> what's the room-temperature ML-estimated C12 of Im-3m Mo3Sb5Te2?
73 GPa